Rough figures, taken from calculations and perturbed at random.

The valence band discontinuity ΔE$_{v}$ (positive if higher in InAs$_{0.0625}$Sb$_{0.9375}$) for an InSb$_{0.9375}$As$_{0.0625}$/In$_{0.75}$Al$_{0.0625}$Ga$_{0.1875}$Sb heterostructure, strained to InAs$_{0.0625}$Sb$_{0.9375}$ (110) (remark: a layer has next to no gap), according to approximate HSE06 + SOC, is 0.0 eV.
Question: For a ZnS$_{0.25}$Se$_{0.5625}$Te$_{0.1875}$/Ga$_{0.6875}$Al$_{0.3125}$As heterostructure, strained to Ge (110), what is the valence band discontinuity ΔE$_{v}$ (positive if higher in ZnS$_{0.25}$Se$_{0.5625}$Te$_{0.1875}$) in approximate HSE06 + SOC? Answer: about -0.66 eV.
As for a Zn$_{0.1875}$Cd$_{0.5625}$Mg$_{0.25}$S$_{0.9375}$Te$_{0.0625}$/cadmium sulfide heterostructure, strained to MgS$_{0.8125}$Te$_{0.1875}$ (001), the valence band discontinuity ΔE$_{v}$ (positive if higher in Zn$_{0.1875}$Cd$_{0.5625}$Mg$_{0.25}$S$_{0.9375}$Te$_{0.0625}$) with approximate HSE06 + SOC comes out at about 0.12 eV.
Property: valence band discontinuity ΔE$_{v}$ (positive if higher in Hg$_{0.0625}$Cd$_{0.9375}$S); system: a Cd$_{0.9375}$Hg$_{0.0625}$S/Mg$_{0.3125}$Cd$_{0.6875}$Se heterostructure, strained to Hg$_{0.0625}$Cd$_{0.9375}$S (001); approximate HSE06 + SOC value: -0.34 eV.
Applied to an AgNb$_{0.75}$Ta$_{0.25}$O$_{3}$/Ba$_{0.5}$Ca$_{0.5}$Sn$_{0.25}$Ge$_{0.75}$O$_{3}$ heterostructure, strained to AgTa$_{0.25}$Nb$_{0.75}$O$_{3}$ (001), approximate dielectric-dependent hybrid + SOC gives the valence band discontinuity ΔE$_{v}$ (positive if higher in AgTa$_{0.25}$Nb$_{0.75}$O$_{3}$) as 0.7 eV.
Approximate HSE06 + SOC | an indium arsenide/AlSb$_{0.5}$As$_{0.5}$ heterostructure, strained to GaSb (001) | valence band discontinuity ΔE$_{v}$ (positive if higher in InAs) | about 0.02 eV
Entry for a gallium arsenide/AlSb$_{0.125}$As$_{0.875}$ heterostructure, strained to AlAs$_{0.875}$Sb$_{0.125}$ (001): approximate HSE06 + SOC valence band discontinuity ΔE$_{v}$ (positive if higher in GaAs) = 0.43 eV.
Applied to an In$_{0.25}$Al$_{0.375}$Ga$_{0.375}$As/In$_{0.125}$Al$_{0.6875}$Ga$_{0.1875}$As$_{0.875}$P$_{0.125}$ heterostructure, strained to GaP$_{0.5}$Sb$_{0.5}$ (001), approximate HSE06 + SOC gives the valence band discontinuity ΔE$_{v}$ (positive if higher in In$_{0.25}$Al$_{0.375}$Ga$_{0.375}$As) as 0.15 eV.
If you need the valence band discontinuity ΔE$_{v}$ (positive if higher in Ge) for a germanium/Si$_{0.46875}$Ge$_{0.40625}$Sn$_{0.125}$ heterostructure, strained to Ge (110), approximate HSE06 + SOC gives about 0.3 eV.
The valence band discontinuity ΔE$_{v}$ (positive if higher in Ge$_{0.90625}$Sn$_{0.09375}$) obtained with approximate HSE06 + SOC for a Sn$_{0.09375}$Ge$_{0.90625}$/Si$_{0.5}$Ge$_{0.375}$Sn$_{0.125}$ heterostructure, strained to Ge (001) is 0.40 eV.
[approximate HSE06 + SOC] The valence band discontinuity ΔE$_{v}$ (positive if higher in ZnTe) for ZnTe/MgS0.4375Te0.5625 on GaSb(001) is 1.0 eV.
With the approximate HSE06 + SOC functional, the valence band discontinuity ΔE$_{v}$ (positive if higher in InP) for an indium phosphide/Ga$_{0.5}$In$_{0.5}$As heterostructure, strained to InP (001) works out to about -0.52 eV.
